Surrogate-model predictions:

crystal & symmetry & method & Abbe number \\
\hline
K$_2$NaMnVF$_{10}$ & #166 & ML-r²SCAN+U shifted to the HSE06 gap & 14.4 \\
Ge$_{22}$H$_{36}$Cl$_4$O$_8$ & #2 & ML-r²SCAN+rVV10 shifted to the HSE06 gap & 16.1 \\
C$_{15}$H$_{12}$FP$_3$O & #4 & ML-r²SCAN+rVV10 shifted to the HSE06 gap & 16.9 \\
Rb$_2$Zr(PO$_4$)$_2$ & #2 & ML-r²SCAN shifted to the HSE06 gap & 53.8 \\
Na$_5$Sr$_{11}$N$_3$O$_{24}$ & #167 & ML-r²SCAN shifted to the HSE06 gap & 30.3 \\
C$_{11}$H$_{11}$GaF$_2$O$_3$S & #2 & ML-r²SCAN+rVV10 shifted to the HSE06 gap & 23.3 \\
NaYbYAgF8 & I4/mcm & ML-r²SCAN shifted to the HSE06 gap & 64 \\
SrLaAl3O7 & Cmm2 & ML-r²SCAN shifted to the HSE06 gap & 53.8 \\
ZnTeH$_4$Se$_4$ & #19 & ML-r²SCAN shifted to the HSE06 gap & 6.8 \\
TlVF$_3$ & #194 & ML-r²SCAN+U+rVV10 shifted to the HSE06 gap & 23.7 \\
TbMn2O5 & Pbam & ML-r²SCAN+U shifted to the HSE06 gap & 17.3 \\
Na$_6$H$_5$F & #12 & ML-r²SCAN shifted to the HSE06 gap & 24.5 \\
SbPO$_4$ & #9 & ML-r²SCAN shifted to the HSE06 gap & 35.6 \\
Al3OF7 & Cc & ML-r²SCAN+U shifted to the HSE06 gap & 119 \\
C$_{10}$H$_{14}$I$_2$Ru & #2 & ML-r²SCAN+rVV10 shifted to the HSE06 gap & 19.1 \\
C8H8NS9Pr & P-1 & ML-r²SCAN+rVV10 shifted to the HSE06 gap & 11.3 \\
Na$_3$Sn$_2$Bi$_3$O$_{10}$ & #18 & ML-r²SCAN shifted to the HSE06 gap & 19.8 \\
RbAlP$_2$SeS$_6$ & #5 & ML-r²SCAN+rVV10 shifted to the HSE06 gap & 15.1 \\
K2NiF4-type K$_2$MgF$_4$ & - & ML-r²SCAN shifted to the HSE06 gap & 112 \\
K$_3$Ca$_2$RaF$_9$ & #164 & ML-r²SCAN shifted to the HSE06 gap & 96 \\
Cs$_2$NbF$_7$ & #14 & ML-r²SCAN shifted to the HSE06 gap & 63 \\
BaIn2O4 & C2 & ML-r²SCAN shifted to the HSE06 gap & 20.4 \\
MnVF$_5$ & #87 & ML-r²SCAN+U shifted to the HSE06 gap & 45.6 \\
K$_2$BaNb$_2$O$_7$ & #139 & ML-r²SCAN shifted to the HSE06 gap + SOC & 20.4 \\
Ba$_6$Li$_2$Mg$_3$Br$_{20}$ & #12 & ML-r²SCAN+rVV10 shifted to the HSE06 gap & 33.4 \\
FrGaCl$_4$ & #62 & ML-r²SCAN+rVV10 shifted to the HSE06 gap & 46.4 \\
Ba$_4$Ga$_2$Te$_2$S$_5$ & #127 & ML-r²SCAN+rVV10 shifted to the HSE06 gap & 11.8 \\
K$_2$Sn$_2$As$_2$S$_5$O$_5$ & #11 & ML-r²SCAN shifted to the HSE06 gap & 16.6 \\
CsNi(SHfN)3 & P21/c & ML-r²SCAN shifted to the HSE06 gap & 10.5 \\
C$_4$H$_8$CdCl$_2$N$_8$ & #14 & ML-r²SCAN+rVV10 shifted to the HSE06 gap & 39.5 \\
Ba$_2$SrZr$_2$O$_7$ & #79 & ML-r²SCAN shifted to the HSE06 gap & 36.2 \\
MgSiO2(CO3) & P3m1 & ML-r²SCAN+rVV10 shifted to the HSE06 gap & 80 \\